Estimates for ideal, clean interfaces

Formula & Method & Remark & Work per unit area to separate the interface into two free surfaces [J m⁻²] \\
\hline
SrS(100) covered by Cd(0001) & ML-estimated r2SCAN+rVV10 & this method failed a lab check: work of separation & 0.54 \\
TiGa$_{3}$(112) covered by LaMg$_{3}$(110) & ML-estimated r2SCAN+rVV10 & - & 2.06 \\
Ti$_{3}$O(0001) covered by PdSb$_{2}$(111) & ML-estimated r2SCAN+rVV10 & - & 3.39 \\
TiGe$_{2}$(010) covered by Sb(01$\bar{1}$5) & ML-estimated r2SCAN+rVV10 & - & 1.14 \\
Ta$_{2}$B(001) covered by ZrSi$_{2}$(010) & ML-estimated r2SCAN+rVV10 & - & 5.4 \\
Pm-3m MgPd(100) on P6/mmm CoSn(0001) & ML-estimated r2SCAN+rVV10 & - & 3.04 \\
Si(100) covered by BaSiO$_{3}$(001) & ML-estimated r2SCAN+rVV10 & - & 0.77 \\
P4/nmm Ta2Se(001) on Pm-3m Ni3Si(100) & ML-estimated r2SCAN+rVV10 & - & 1.95 \\